Estimated by a model fitted to DFT

crystal; theory; remark; result
film of ScF3(110) on cubic PbTiO3(110); ML-estimated r2SCAN+rVV10; -; interface separation energy 2.04 J m⁻²
Fm-3m ScB12(110) on Pm-3m LaPd3(111); ML-estimated r2SCAN+rVV10; -; interface separation energy 3.17 J m⁻²
film of ZrSiSe(001) on Ca2SiO4(100); ML-estimated r2SCAN+rVV10; this method failed a lab check: work of separation; interface separation energy 0.39 J m⁻²
Al(111) bonded to InTaO4(010); ML-estimated r2SCAN+rVV10; this method failed a lab check: a work of adhesion's change between two substrates; work of interfacial separation per unit area 1.74 J m⁻²
film of TaIr3(100) on Na(110); ML-estimated r2SCAN+rVV10; -; interface separation energy 1.74 J m⁻²
film of SrPd2(111) on Cu(111); ML-estimated r2SCAN+rVV10; -; interface separation energy 2.16 J m⁻²
Im-3m V(100) on P63/mmc Mg(10-10); ML-estimated r2SCAN+rVV10; -; interface separation energy 2.26 J m⁻²
film of TmAu(111) on cubic C(111); ML-estimated r2SCAN+rVV10; this method failed a lab check: work of separation; interface separation energy 3.28 J m⁻²
film of In(001) on Rb2O(110); ML-estimated r2SCAN+rVV10; this method failed a lab check: work of separation; interface separation energy 1.05 J m⁻²
P-421c Pd4Se(001) on P213 RuSi(100); ML-estimated r2SCAN+rVV10; this method failed a lab check: work of separation; interface separation energy 3.65 J m⁻²
Al(001) bonded to YB6(111); ML-estimated r2SCAN+rVV10; this method has passed no lab check, and failed one on pairs that react; work of interfacial separation per unit area 1.63 J m⁻²
film of Ti3O(0001) on AuZn(100); ML-estimated r2SCAN+rVV10; -; interface separation energy 3.79 J m⁻²